Approximate values from a learned model for materials that may not exist (not simulated directly).

When RuZn3 on Si(001) is calculated with ML-r2SCAN with HSE06 band edges (remark: this method failed a lab check), the n-type Schottky barrier is 0.48 eV. When TiCu on InP(001) is calculated with ML-r2SCAN with HSE06 band edges (remark: this method failed a lab check), the n-type Schottky barrier is 0.26 eV. We ran ML-r2SCAN with HSE06 band edges on a Hf4CuSi4/InP(100) Schottky contact (remark: this method failed a lab check) and found that its n-type Schottky barrier is 0.36 eV. We ran ML-r2SCAN with HSE06 band edges on TiZn3 on Si(001), with segregated Hf (remark: this method failed a lab check) and found that its n-type Schottky barrier is 0.27 eV.